Rough figures, taken from calculations and perturbed at random.

Applied to the In<sub>0.5</sub>Ga<sub>0.5</sub>P/GaAs(001) heterojunction with an interfacial H interstitial (areal density 1.56 × 10¹⁴ cm⁻²), approximate r²SCAN gives the ΔE (main interface site → interstitial site in bulk In<sub>0.5</sub>Ga<sub>0.5</sub>P) as 0.0 eV.
What does approximate HSE06+SOC give for the CBM of In<sub>0.125</sub>Al<sub>0.875</sub>N relative to Al<sub>0.3125</sub>Ga<sub>0.6875</sub>N of the AlGaN (31.25% Al)–InAlN (12.5% In) heterointerface on a (0001) AlN substrate? about 0.10 eV.
For Ga for Si in plane 4 (site 1, with 4 Si as neighbours) at a contact of amorphous Ti0.50Si0.50 on Si, sample 6, approximate r2SCAN (VASP, relaxed, k points: 4) gives the ΔSBH for electrons as about 0.59 eV.
In the case of W hopping between interstitial positions in wurtzite BeO (P6<sub>3</sub>mc, +2 charge state, unpaired electrons: 2), the migration energy in the (0 0 1) plane from approximate HSE06 is 1.36 eV.
The approximate r2SCAN with HSE06 band edges result for the Schottky barrier Φ<sub>p</sub> of a TiFe/GaAs (110) Schottky contact (remark: this method failed its lab check) is about 0.57 eV.
When the InAlAs (81.25% In)–AlAsSb (43.75% Sb) heterointerface on a (001) InP substrate is treated with approximate HSE06+SOC, the CBM of AlAs<sub>0.5625</sub>Sb<sub>0.4375</sub> relative to In<sub>0.8125</sub>Al<sub>0.1875</sub>As is about 0.91 eV.
Within approximate HSE06, the (0/2-) level relative to the valence band maximum for Ga on Sn's site next to Ga on Sn's site in alpha-SnO (P4/nmm) comes to 0.1 eV.
The approximate PBE0 result for the (+/0) level relative to the valence band maximum of a complex of a W dopant on an In site and a vacancy on the Zn sublattice in InGaZnO<sub>4</sub> (indium gallium zinc oxide) (P2/m, long-range-ordered alloy) is about 3.38 eV.
The approximate r²SCAN interface segregation energy with respect to a bulk-like site in GaN for As in place of N at the interface of In0.25Ga0.75N on GaN(0001) (0.71×10¹⁴ per cm²) is -0.58 eV.
With exchange and correlation described by approximate HSE06, the binding energy E<sub>b</sub> (positive if bound) for neutral pair from neutral constituents for a complex of a Ga dopant on an In site and a Hf dopant on an In site in bixbyite In<sub>2</sub>O<sub>3</sub> is about 0.13 eV.
Approximate HSE06 puts the binding energy E<sub>b</sub> (positive if bound) for neutral pair from neutral constituents for a complex of an Al dopant on a Sn site and a N dopant on an O site in rutile SnO<sub>2</sub> (remark: the host may rearrange around Al_Sn–N_O(0)) at about 0.70 eV.
The approximate r²SCAN number for the activation energy for diffusion (E<sub>a</sub>) of Ta migration by the vacancy mechanism in Nb (Im-3m, bcc, on Nb's site, paired with a vacancy of Nb) is 3.1 eV.
For reference, the approximate PBE0 binding energy E<sub>b</sub> (positive if bound) for (Al<sub>Ge</sub>-Si<sub>Ge</sub>) (q = 0) formed from Al<sub>Ge</sub> (q = 0) + Si<sub>Ge</sub> (q = 0) for a complex of an Al dopant on a Ge site and a Si dopant on a Ge site in α-quartz GeO<sub>2</sub> is about 0.26 eV.
The VBM of SrSnO<sub>3</sub> relative to BiScO<sub>3</sub> that approximate dielectric-dependent hybrid+SOC assigns to SrSnO3/BiScO3 on SrSnO3(001) is about -1.23 eV.
Within the approximate HSE06+SOC approximation, the VBM of Si<sub>0.96875</sub>Sn<sub>0.03125</sub> relative to Si<sub>0.5</sub>Ge<sub>0.5</sub> for Si0.96875Sn0.03125/Si0.5Ge0.5 on Si(001) takes the value -0.27 eV.
With approximate r²SCAN, the lowest site segregation energy ΔE<sub>seg</sub> for I solute in Cu at 800 K is about -1.6 eV.
